Approximate values: calculated results with some random noise added.

For the metastable E_CBM - E(2+/+) of aluminum substituting for gallium paired with an oxygen-site vacancy in β-Ga2O3 (C2/m) (remark: Al_Ga–v_O(+2) has rearranged away from the named sites), approximate HSE06 hybrid DFT yields 0.6 eV.
We report the approximate dielectric-dependent hybrid + SOC valence-band offset (first layer minus the second layer) for the junction between β-AlGaO3 and β-In0.25Al0.75GaO3, coherently strained to (−201)-oriented β-AlGaO3 (remark: this method failed a lab check: barrier for holes) as about -0.20 eV.
System: a hexagonal AuSn (10-11)/cubic MgSe2 (100) Schottky contact (remark: this method failed a lab check: a barrier's change between two metals on one substrate); functional: approximate r²SCAN+rVV10 with HSE06 band edges; n-type barrier height: about 1.33 eV.
When a-Ni0.50Si0.50/Si interface model 4 with Sn_Si in plane 3 (site 3, 4 Si in the first shell) is treated with approximate r²SCAN (Ansatz, on VASP's structure, spin orbit: False), the ΔSBH for electrons is about -0.05 eV.
At the approximate r²SCAN+rVV10 with HSE06 band edges level, the p-type barrier height for an orthorhombic NbB (010)/monoclinic BiO2 (001) Schottky contact (remark: this method failed a lab check: a barrier's change between two metals on one substrate) is about 2.4 eV.
The association energy (energy released on pairing) for Si_Hf^+ + Zr_Hf^0 -> (Si_Hf-Zr_Hf)^+ for silicon substituting for hafnium paired with zirconium substituting for hafnium in ferroelectric orthorhombic HfO2, according to approximate HSE06 hybrid DFT, is -0.54 eV.
Approximate r2SCAN meta-GGA puts the grain boundary segregation free energy for the Mo impurity in Ni at T = 400 K at about -0.2 eV.
The approximate r2SCAN meta-GGA data give the lowest energy found at a separation of 4.24 Å relative to the nearest-neighbor pair (charge state -2) for lutetium substituting for hafnium paired with nitrogen substituting for oxygen in baddeleyite-type HfO2 as about -0.27 eV.
Result for a-Mo0.33Si0.67/Si interface model 1 with Al_Si in plane 2 (site 1, 4 Si in the first shell), approximate r²SCAN (VASP, relaxed, force limit: 0.01) level, segregation energy relative to the bulk: about -0.56 eV.
In the case of P3121 Te(10-10) on P21/c Pb2O3(10-1), the valence-band offset (film minus the substrate) from approximate r²SCAN+rVV10 with HSE06 band edges is about 1.71 eV.
The approximate PBE0 prediction for the E(0/-) - E_VBM of magnesium substituting for silicon paired with oxygen at an interstitial site in beta-Si3N4 (P63/m) (remark: Mg_Si–O_i(0) can rearrange into a lower defect; Mg_Si–O_i can rearrange into a lower defect) is 1.60 eV.
With the approximate HSE06 hybrid DFT functional, the dopant energy difference (Si0.5Ge0.5 interior minus Si interior) for Al incorporated on Ge or Si sites at the boundary between the Si0.5Ge0.5 layer and the underlying Si(111) (sheet concentration of 1.95×10¹⁴ atoms/cm²) (remark: the alloy is an ordered stand-in) works out to about -0.28 eV.
The upper bound to the energy barrier for migration in three dimensions that approximate r2SCAN meta-GGA assigns to As_i diffusion in ordered ferroelectric ZrHfO4 (q=+5) is 4.08 eV.
In approximate HSE06 hybrid DFT, the E(0/-) - E_VBM associated with strontium substituting for zirconium paired with an oxygen-site vacancy in baddeleyite (ZrO2) is 4.09 eV.
Modelling Ni_i diffusion in rutile GeO2 (q=+2, unpaired electrons: 2) (remark: By the program's test, r2SCAN's top is a crossing of two electronic states, and not a smooth saddle) with approximate r2SCAN meta-GGA, one finds that the migration barrier along [0 0 1] is 1.47 eV.
If approximate r2SCAN meta-GGA is used for the Si impurity in Co at T = 700 K, the resulting segregation energy at the most favorable site is -0.66 eV.
If you need the energy on the Si site in the first atomic layer of Si0.75Ge0.25 relative to the main interface site for the Si-on-Si0.75Ge0.25(001) heterojunction with Ga incorporated on an interfacial Ge or Si lattice site (sheet concentration of 1.66×10¹⁴ atoms/cm²) (remark: the alloy is an ordered stand-in), approximate r2SCAN meta-GGA gives 0.05 eV.
The predicted association energy (energy released on pairing) for Mg_Hf^2- + S_O^4+ -> (Mg_Hf-S_O)^2+ for magnesium substituting for hafnium paired with sulfur substituting for oxygen in monoclinic HfO2 (P21/c), using approximate HSE06 hybrid DFT, is 4.09 eV.
